{"formula": "C₁₈H₂₀O₂", "sg": "#2", "xc": "ML-r²SCAN", "splitting of the top two valence bands [eV]": 0.03}
{"formula": "Ca₂LaPaBi₄", "sg": "#10", "xc": "ML-r2SCAN+rVV10", "splitting of the top two valence bands [eV]": 0.00}
{"formula": "Bi₄CoFe₇O₁₈", "sg": "#3", "xc": "ML-r2SCAN+U", "splitting of the top two valence bands [eV]": 0.04}
{"formula": "SrMgSi₂S₆", "sg": "#140", "xc": "ML-r2SCAN+rVV10", "splitting of the top two valence bands [eV]": 0.03}
{"formula": "CaLiScCl6", "sg": "P-31c", "xc": "ML-r2SCAN+rVV10", "splitting of the top two valence bands [eV]": 0.00}
{"formula": "Al₂MgCl₈", "sg": "#15", "xc": "ML-r2SCAN+rVV10", "splitting of the top two valence bands [eV]": 0.00}
{"formula": "Sr₂₁Ca₂Ga₂Sn₇Se₃₃", "sg": "#2", "xc": "ML-r2SCAN+rVV10", "splitting of the top two valence bands [eV]": 0.12}
{"formula": "Rb₄HI₂Br", "sg": "#10", "xc": "ML-r2SCAN+rVV10", "splitting of the top two valence bands [eV]": 1.01}